| Compound | Space group | Functional | Estimated band gap [eV] |
|---|---|---|---|
| SrEuH₂Cl₂ | P4mm, No. 99 | ML-r²SCAN | 0.77 |
| scandium niobium vanadium boride (ScNb₂V₂B₆) | Cmmm, No. 65 | ML-r²SCAN | 0.00 |
| CaAu8In2 | C2/m | ML-r²SCAN | 0.00 |
| intermetallic NaCoGa₆ | P4/mmm, No. 123 | ML-r²SCAN | 0.00 |